Rough figures, taken from calculations and perturbed at random

zinc-blende InP (F-43m), Cd on In's site next to a vacancy of P | approximate HSE06 hybrid DFT | pair binding energy for Fermi level at the valence band maximum (energy cost of separating the pair) 1.25 eV
m-hafnium oxide, Sn_Hf-Sn_Hf associate | approximate HSE06 hybrid DFT (remark: some electrons of Sn_Hf–Sn_Hf(-4) may be the host's own; the host may rearrange around Sn_Hf–Sn_Hf(-4)) | charge-state transition level (−2/−4) referenced to the VBM 4.97 eV
fluorite-type calcium fluoride (Fm-3m, cubic), Na–vacancy pair moving on the Ca sublattice, -3 charge state | approximate r2SCAN meta-GGA (remark: The guest and the vacancy have formal charges of one sign, so they may repel, and be kept together only by the definition) | migration barrier for 3D diffusion 1.9 eV
4H-silicon carbide (P6_3mc, hexagonal), O_C-v_C associate | approximate HSE06 hybrid DFT | charge-state transition level (+4/+2) referenced to the VBM 0.26 eV
quartz (silica) (P3_221, trigonal), C_Si-Na_i associate | approximate HSE06 hybrid DFT (remark: C_Si–Na_i can rearrange into a lower defect) | pair binding energy for C_Si^{0} + Na_i^{0} → (C_Si-Na_i)^{0} (energy cost of separating the pair) 1.88 eV
GaAs (gallium arsenide), In_Ga-Zn_Ga associate | approximate HSE06 hybrid DFT | pair binding energy for neutral pair from neutral constituents (energy cost of separating the pair) -0.01 eV
alpha-alumina (R-3c, rhombohedral), C_Al-Mg_Al associate | approximate HSE06 hybrid DFT | pair binding energy for C_Al^{+1} + Mg_Al^{0} → (C_Al-Mg_Al)^{+1} (energy cost of separating the pair) 1.25 eV
wurtzite BeO (P63mc), B on Be's site next to a vacancy of O | approximate HSE06 hybrid DFT (remark: B_Be–v_O can rearrange into a lower defect) | pair binding energy for neutral pair from neutral constituents (energy cost of separating the pair) 1.5 eV
diamond cubic Si (Fd-3m), Zn on Si's site next to interstitial Ni | approximate HSE06 hybrid DFT | pair binding energy for Zn_Si^{0} + Ni_i^{0} → (Zn_Si-Ni_i)^{0} (energy cost of separating the pair) 0.9 eV
Ge (germanium), Pt_i diffusion, neutral | approximate r2SCAN meta-GGA | migration barrier for 3D diffusion 0.8 eV
ordered Hf0.5Zr0.5O2 (Pc, monoclinic), Sc_Hf-Sr_Hf associate, modeled as an ordered alloy | approximate HSE06 hybrid DFT | charge-state transition level (0/−1) referenced to the VBM 0.83 eV
zinc-blende boron nitride (F-43m, cubic), H_i diffusion, -1 charge state | approximate r2SCAN meta-GGA | migration barrier for 3D diffusion 1.74 eV
MgO (magnesium oxide), B_Mg-Ga_Mg associate | approximate HSE06 hybrid DFT | pair binding energy for neutral pair from neutral constituents (energy cost of separating the pair) 0.91 eV
β-silicon nitride, Hf_Si-v_N associate | approximate HSE06 hybrid DFT | charge-state transition level (−1/−2) referenced to the VBM 4.29 eV
diamond-cubic carbon (Fd-3m, cubic), Ge–vacancy pair moving on the C sublattice, -2 charge state | approximate r2SCAN meta-GGA | migration barrier for 3D diffusion 8.28 eV
AlN (aluminum nitride), Si_Al-Y_Al associate | approximate HSE06 hybrid DFT | pair binding energy for Si_Al^{-1} + Y_Al^{0} → (Si_Al-Y_Al)^{-1} (energy cost of separating the pair) 0.68 eV